Estimates for ideal, clean interfaces

surrogate r2SCAN+rVV10 predicts that P63/mmc Os(0001) on P-31m Ta2N(11-2-1) has a work of separation W_sep of 5.17 J/m^2.